# A fitted model's guesses (not first-principles results)

Ga$_{2}$SiO$_{3}$ (Pmmn, #59), neutral Ga vacancy ($\mathrm{V_{Ga}}$), at the Ga-rich extreme by ML-DFT-r2SCAN => formation energy E$_{f}$ 0.38 eV